Rough figures, taken from calculations and perturbed at random

## 4H-carborundum, Al–F complex (Al_Si–Fᵢ)
approximate HSE06 hybrid DFT results
binding energy (positive if they attract) (Al_Si(-1) + F_i(-1) → Al_Si–F_i(-2)): -0.3 eV

## HfZrO₄ (hafnium zirconate) in Pc, monoclinic, Ta–vacancy complex (Ta_Hf–V_Zr), ordered arrangement of the alloy atoms
approximate HSE06 hybrid DFT results
remark: the host may rearrange around Ta_Hf–v_Zr(0); Ta_Hf–v_Zr can rearrange into a lower defect
transition level below conduction band (0/-1): 4.65 eV

## fcc gold, Au-vacancy-assisted migration of Au-site Ti
approximate r2SCAN meta-GGA results
migration barrier (in all three dimensions): 1 eV

## corundum aluminum(III) oxide, Ag diffusing interstitially, q = +2, unpaired electrons: 1
approximate r2SCAN meta-GGA results
migration barrier (in all three dimensions): 2.18 eV

## zinc-blende gallium monoarsenide, N diffusing interstitially, q = 0, unpaired electrons: 1
approximate r2SCAN meta-GGA results
migration barrier (in all three dimensions): 0.76 eV

## monoclinic HfO2 in P21/c, La on Hf's site next to W on Hf's site
approximate HSE06 hybrid DFT results
binding energy (positive if they attract) (La_Hf(-1) + W_Hf(+2) → La_Hf–W_Hf(+1)): 0.87 eV

## C in Fd-3m, As on C's site next to Mg on C's site
approximate HSE06 hybrid DFT results
transition level above valence band (+1/0): 1.46 eV

## m-zirconium(IV) oxide, C–Sr complex (C_O–Sr_Zr)
approximate HSE06 hybrid DFT results
transition level below conduction band (0/-1): 1.93 eV

## β-gallium sesquioxide in C2/m, monoclinic, Be–Zn complex (Be_Ga–Zn_Ga)
approximate HSE06 hybrid DFT results
transition level above valence band (-1/-2): 2.42 eV

## wurtzite aluminium nitride, Ge–H complex (Ge_Al–Hᵢ)
approximate HSE06 hybrid DFT results
transition level above valence band (+2/0): 2.57 eV

## YF3 in Pnma, N migration by the interstitial mechanism, orthorhombic, charge -3
approximate r2SCAN meta-GGA results
remark: r2SCAN's barrier changed by +0.31 eV from the smaller supercell to the larger, so it may not be converged in the cell's size
migration barrier (along [0 0 1]): 1.72 eV

## diamond cubic Si in Fd-3m, Ga on Si's site next to interstitial Ni
approximate HSE06 hybrid DFT results
binding energy (positive if they attract) (Ga_Si(-1) + Ni_i(0) → Ga_Si–Ni_i(-1)): 0.04 eV

## BN (boron nitride) in F-43m, cubic, S–vacancy complex (S_N–V_B)
approximate HSE06 hybrid DFT results
remark: S_N–v_B(0) has rearranged away from the named sites
transition level above valence band (+1/0): 1.04 eV

## α-quartz silicon(IV) oxide, Pt diffusing interstitially, q = 0
approximate HSE06 hybrid DFT results
migration barrier (along [0 0 1]): 0.61 eV

## InGaZnO₄ (indium gallium zinc oxide) in P2/m, monoclinic, N–vacancy complex (N_O–V_In), ordered arrangement of the alloy atoms
approximate HSE06 hybrid DFT results
remark: the host may rearrange around v_In(0)
binding energy (positive if they attract) (between neutral defects): 3.37 eV

## alpha-gallium mononitride, Be–F complex (Be_Ga–F_N)
approximate HSE06 hybrid DFT results
binding energy (positive if they attract) (between neutral defects): 3.55 eV